Properties predicted by machine learning:

When melt-quenched amorphous La$_{2}$O$_{3}$-SiO$_{2}$-Sc$_{2}$O$_{3}$ (molar ratio 38:59.2:2.8) is calculated with ML-r²SCAN (remark: a learned potential made the glass), the predicted band gap (tail states included) is 4.48 eV.
We ran ML-HSE06 on melt-quenched amorphous SiO$_{2}$-Al$_{2}$O$_{3}$-Sc$_{2}$O$_{3}$-Y$_{2}$O$_{3}$ (molar ratio 63.9:21.1:9.5:5.4) (remark: a learned potential made the glass) and found that its predicted band gap (tail states included) is 5.67 eV.
We ran ML-HSE06 on melt-quenched amorphous Y$_{2}$O$_{3}$-Al$_{2}$O$_{3}$-SiO$_{2}$ (molar ratio 44.8:27.6:27.6) (remark: a learned potential made the glass) and found that its predicted band gap (tail states included) is 5.34 eV.
When amorphous Ta42Si30La28 oxide is calculated with ML-HSE06 (remark: a learned potential made the glass), the predicted band gap (tail states included) is 5.15 eV.